ML estimates for real and hypothetical materials (not calculations).

## Mo(100) deposited on Li2Te(111)
ML-r²SCAN+rVV10 results
remark: this method failed a lab check
interfacial work of separation: 1.17 J m-2

## AlNbO4(001) deposited on CaAgAs(10-10)
ML-r²SCAN+rVV10 results
remark: this method failed a lab check
interfacial work of separation: 0.95 J m-2

## MgRh2O4(111) deposited on BP(111)A, fit 3
ML-r²SCAN+rVV10 results
remark: this method failed a lab check
interfacial work of separation: 3.21 J m-2

## Cmc21 Ge2ON2(100) on I41/a BaAu2O4(100)
ML-r²SCAN+rVV10 results
remark: this method failed a lab check
interfacial work of separation: 3.05 J m-2

## NbAs2(20-1) deposited on MoO3(100)
ML-r²SCAN+rVV10 results
remark: this method failed a lab check
interfacial work of separation: 0.62 J m-2

## I-42d CuPN2(110) on P-3m1 HfS2(0001)
ML-r²SCAN+rVV10 results
remark: this method failed a lab check
interfacial work of separation: 0.33 J m-2

## KCl(110) deposited on V6Si5(011)
ML-r²SCAN+rVV10 results
remark: this method failed a lab check
interfacial work of separation: 0.69 J m-2

## ZrNi3(0001) deposited on Ag5SbS4(110)
ML-r²SCAN+rVV10 results
remark: this method failed a lab check
interfacial work of separation: 2.39 J m-2

## Pm-3n Mo3Ga(110) on Fm-3m CaF2(110)
ML-r²SCAN+rVV10 results
remark: this method failed a lab check
interfacial work of separation: 1.09 J m-2

## YF3(101) deposited on RuB2(001), fit 3
ML-r²SCAN+rVV10 results
remark: this method failed a lab check
interfacial work of separation: 0.97 J m-2

## PdTe2(0001) deposited on GeS(001)
ML-r²SCAN+rVV10 results
remark: this method failed a lab check
interfacial work of separation: 0.36 J m-2

## Sr3V2O8(0001) deposited on XeF4(10-2)
ML-r²SCAN+rVV10 results
remark: this method failed a lab check
interfacial work of separation: 0.60 J m-2

## SrTiO3(100) deposited on InP(110)
ML-r²SCAN+rVV10 results
remark: this method failed a lab check
interfacial work of separation: 0.65 J m-2

## Ag3PSe4(010) deposited on MgAu(100), fit 4
ML-r²SCAN+rVV10 results
remark: this method failed a lab check
interfacial work of separation: 1.40 J m-2

## LaPd3(100) deposited on Hf3Al3C5(0001)
ML-r²SCAN+rVV10 results
remark: this method failed a lab check
interfacial work of separation: 3.73 J m-2

## Im-3m Fe(111) on P4/nmm LaSF(001)
ML-r²SCAN+rVV10 results
remark: this method failed a lab check
interfacial work of separation: 1.60 J m-2